# Properties predicted by machine learning for possibly hypothetical materials (not calculations)

At the ML-r2SCAN+rVV10 level, Sr₂AlGeP (P2₁/m) (remark: without LO-TO splitting) shows a highest zone-center phonon of 448 cm-1.

According to ML-r2SCAN+rVV10, Rb₃K₃Se₂S₄ (P6̄2m) (remark: without LO-TO splitting) has a highest zone-center phonon of 419 cm-1.